Estimates, from a fitted model

# ML-estimated bandgap [eV]
BiNaRb2Br6 2.52
PtCrNaS3 1.08
InCu2SbCl4 2.14
SnZr0.79Ti0.21Se3 0.86
In7Te2O7F15 4.28
Lu0.99Ce0.01PO4 (No. 141) 8.74
KBa2TaO6 3.80
Na7Ge3CdNO6 2.76
K2Ge2Pd 1.16
Sr2MnGe2S1.5Se4.5O (No. 113) 2.59
GaFeMgO4 2.46
Os0.8Ru0.2SbS 0.94
Rb2CdGe2Se5.94S0.06 2.17
YbP0.96Nb0.04O4 (No. 141) 4.27
Sr5CeTaBe9O18 4.55
YRbSe2 3.23
AlRb3As2 1.25
BaTeF 1.51
GdPbIO2 3.28
Ba9ZrAs6Se26 1.56
Bi0.4Y0.6RhO3 (No. 62) 1.24
Ti0.8Hf0.2Se2 0.09
Rb1.56Ni1.15Ti6.85O16 2.46
Nd2Hf1.8Zr0.2O7 4.92